# Properties predicted by machine learning

PtTe/1L PtTe2 junction
functional: ML-r2SCAN+rVV10
unrelaxed work of adhesion: 0.45 J m-2

NbC(100)/1L ZrSe2 junction
functional: ML-r2SCAN+rVV10
unrelaxed work of adhesion: 0.95 J m-2

CoSi2(110)/1L MoSSe (S side down) junction
functional: ML-r2SCAN+rVV10
unrelaxed work of adhesion: 0.80 J m-2

Ni(111)/1L PtS2 junction
functional: ML-r2SCAN+rVV10
unrelaxed work of adhesion: 1.77 J m-2

Co(0001)/1L Bi2Se3 junction
functional: ML-r2SCAN+rVV10
unrelaxed work of adhesion: 1.94 J m-2

NiSi2(111)/1L arsenene junction
functional: ML-r2SCAN+rVV10
unrelaxed work of adhesion: 0.73 J m-2

monolayer GaTe on Cd(10-10)
functional: ML-r2SCAN+rVV10
unrelaxed work of adhesion: 0.32 J m-2

Mo(110)/1L MoSSe (S side down) junction
functional: ML-r2SCAN+rVV10
unrelaxed work of adhesion: 1.95 J m-2

TiTe2/1L PbI2 junction
functional: ML-r2SCAN+rVV10
unrelaxed work of adhesion: 0.20 J m-2

Ag(110)/1L MoTe2 junction
functional: ML-r2SCAN+rVV10
unrelaxed work of adhesion: 0.80 J m-2

Cu(100)/1L α-In2Se3 (octahedral In down) junction
functional: ML-r2SCAN+rVV10
unrelaxed work of adhesion: 1.58 J m-2

RhTe2/1L ZrNCl junction
functional: ML-r2SCAN+rVV10
unrelaxed work of adhesion: 0.22 J m-2

Zn(10-10)/1L WSi2N4 junction
functional: ML-r2SCAN+rVV10
unrelaxed work of adhesion: 0.35 J m-2

Ti2CCl2/1L phosphorene junction
functional: ML-r2SCAN+rVV10
unrelaxed work of adhesion: 0.26 J m-2

monolayer PbI2 on TaC(100)
functional: ML-r2SCAN+rVV10
unrelaxed work of adhesion: 0.36 J m-2

Y(0001)/1L GaS junction
functional: ML-r2SCAN+rVV10
unrelaxed work of adhesion: 5.50 J m-2

Au(110)/1L GeSe junction
functional: ML-r2SCAN+rVV10
unrelaxed work of adhesion: 1.11 J m-2

W(100)/1L MoS2 junction
functional: ML-r2SCAN+rVV10
unrelaxed work of adhesion: 2.83 J m-2

HfSiS/1L HfS2 junction
functional: ML-r2SCAN+rVV10
unrelaxed work of adhesion: 0.26 J m-2

PdTe2/1L MoSSe (S side down) junction
functional: ML-r2SCAN+rVV10
unrelaxed work of adhesion: 0.29 J m-2

Pb(100)/1L MoSi2N4 junction
functional: ML-r2SCAN+rVV10
unrelaxed work of adhesion: 0.28 J m-2

Pt(111)/1L phosphorene junction
functional: ML-r2SCAN+rVV10
unrelaxed work of adhesion: 2.96 J m-2

Al(110)/1L Bi2Se3 junction
functional: ML-r2SCAN+rVV10
unrelaxed work of adhesion: 1.12 J m-2

TiTe2/1L GaTe junction
functional: ML-r2SCAN+rVV10
unrelaxed work of adhesion: 0.24 J m-2